Approximate values from a learned model for materials that may not exist (not simulated directly):

When the Mg<sub>2</sub>Cu<sub>2</sub>Si(10-1) surface [C2/c, No. 15] is calculated with ML-r²SCAN, the surface energy γ is 1.07 J m⁻².